Predictions of a model fitted to DFT for materials that may not exist:

amorphous Hf68Sr21Mg11 oxynitride with 6% N
functional: ML-r2SCAN with HSE06's shift
remark: a learned potential made the glass; this method failed a lab check
predicted Tauc optical gap: 4.65 eV

monoclinic NaDy₂OsO₆ [P2₁/c, #14], (0 1 0) face, from the bulk band edges
functional: ML-HSE06 hybrid DFT
remark: 4f levels left out
VBM depth below vacuum: 5.96 eV

monoclinic Ba₃GaSb [C2/m, #12]
functional: ML-r2SCAN+rVV10
shear modulus of elasticity: 10.7 GPa

orthorhombic barium orthothiosilicate [Pnma, #62], (1 0 1) face
functional: ML-r2SCAN+rVV10
VBM depth below vacuum: 4.72 eV